Learned estimates of DFT results for materials that may not exist (not calculations)

When LiH3Ru2O6 (C2/m, #12) is calculated with ML-r²SCAN, the logarithmic volume derivative of the magnetic moment is 0.23.